{"compound": "TaAlB", "space_group": "No. 63", "method": "ML-r2SCAN", "estimated electronic band gap [eV]": 0.0}
{"compound": "MnAg5Sn3", "space_group": "No. 5", "method": "ML-r2SCAN", "estimated electronic band gap [eV]": 0.0}
{"compound": "Na2SGe", "space_group": "No. 110", "method": "ML-r2SCAN+rVV10", "estimated electronic band gap [eV]": 0.7}
{"compound": "Ca8In2Ag", "space_group": "No. 12", "method": "ML-r2SCAN", "estimated electronic band gap [eV]": 0.0}